A fitted model's guesses for real and hypothetical materials (not calculations).

[ML-r²SCAN+rVV10] Pm-3m PrB6(111) on Fd-3m Si(111) (remark: this method failed a lab check): ideal work of separation (W_sep) = 2.01 J m⁻²
[ML-r²SCAN+rVV10] orthorhombic Ca₃VN₃(001) on top of trigonal Te(101̄0) (remark: this method failed a lab check): ideal work of separation (W_sep) = 1.20 J m⁻²